Machine-learning estimates, not calculations

formula  theory  remark  W_sep [J/m2]
Nb(110) (Im-3m)/MgAg(100) (Pm-3m) interface  ML-estimated r2SCAN+rVV10  -  2.63
SrTl(111) (Pm-3m)/GaN(0001)B (P63mc) interface  ML-estimated r2SCAN+rVV10  this method failed a lab check: work of separation  2.62